# Output of a DFT surrogate for real and hypothetical materials

## molybdenum containing dissolved scandium at 550 kelvin
ML-r²SCAN results
free energy of segregation to grain boundaries: -0.53 eV

## Ca dissolved in Co (hcp) at 550 K
ML-r²SCAN results
free energy of segregation to grain boundaries: -1.38 eV

## ruthenium containing dissolved carbon at 550 kelvin
ML-r²SCAN results
free energy of segregation to grain boundaries: -1.08 eV

## copper containing dissolved iodine at 450 kelvin
ML-r²SCAN results
free energy of segregation to grain boundaries: -1.31 eV